Rough figures, taken from calculations and perturbed at random

wurtzite GaN, Fe_Ga-N_i complex by approximate HSE06 → pair binding energy at total charge +2 0.77 eV
monoclinic ZrO2, complex of Hf substituting for Zr and N on the O site by approximate HSE06 (remark: Hf_Zr–N_O(+5) may not be converged) → binding energy at E_F = the host's own trapped hole's level 0.12 eV